formula, space group, theory, result
Ta2Nb (01-13) surface, P-3m1, ML-r2SCAN, γ_surf 2.55 J m⁻²
Be3AgS4, I-42m, ML-r2SCAN, room-temperature resistivity 60 uOhm cm